Surrogate-model predictions

When HfIr₃(100) grown on Yb(100) is calculated with surrogate r2SCAN+rVV10, the interface separation energy is 3.49 J m⁻².
We ran surrogate r2SCAN+rVV10 on ScGe(010) grown on AlNbO₄(001) (remark: this method failed a lab check: work of separation) and found that its interface separation energy is 1.04 J m⁻².
When ZrMo₂(110) grown on YF₃(010) is calculated with surrogate r2SCAN+rVV10 (remark: this method failed a lab check: work of separation), the interface separation energy is 1.04 J m⁻².
When Fm-3m ThN(100) on I4/mmm Gd2BiO2(001) is calculated with surrogate r2SCAN+rVV10, the interface separation energy is 1.97 J m⁻².
We ran surrogate r2SCAN+rVV10 on body-centered cubic W(100) grown on t-ZrO₂(001) (remark: this method failed a lab check: work of separation) and found that its interface separation energy is 2.77 J m⁻².
When I4/mmm MoSi2(110) on P-1 Bi4O7(010) is calculated with surrogate r2SCAN+rVV10 (remark: this method failed a lab check: work of separation), the interface separation energy is 1.1 J m⁻².
We ran surrogate r2SCAN+rVV10 on Co(0001) on a TiAl-terminated Ti₃AlN(001) substrate (remark: this method has passed no lab check, and failed one on pairs that react) and found that its work of interfacial separation per unit area is 3.74 J m⁻².
When CoSi₂(111) grown on WB(001) is calculated with surrogate r2SCAN+rVV10, the interface separation energy is 3.44 J m⁻².
We ran surrogate r2SCAN+rVV10 on KBr(100) grown on CsF(100) and found that its interface separation energy is 0.2 J m⁻².
When cubic C(110) grown on LiCl(100) is calculated with surrogate r2SCAN+rVV10, the interface separation energy is 0.34 J m⁻².
When Zr(101̄0) grown on CuSe₂(010) is calculated with surrogate r2SCAN+rVV10, the interface separation energy is 4.47 J m⁻².
When Nb₂AlC(101̄0) grown on HfRu(110) is calculated with surrogate r2SCAN+rVV10, the interface separation energy is 3.41 J m⁻².
When P4mm BaTiO3(210) on Pm-3m ScF3(110) is calculated with surrogate r2SCAN+rVV10, the interface separation energy is 1.57 J m⁻².
We ran surrogate r2SCAN+rVV10 on PtTe₂(0001) grown on Li₂Te(111) (remark: this method failed a lab check: work of separation) and found that its interface separation energy is 0.32 J m⁻².
When Fd-3m HfW2(100) on Im-3m Li(100) is calculated with surrogate r2SCAN+rVV10, the interface separation energy is 2.39 J m⁻².
When PbZrO₃(100) grown on AgLaOS(102) is calculated with surrogate r2SCAN+rVV10, the interface separation energy is 1.35 J m⁻².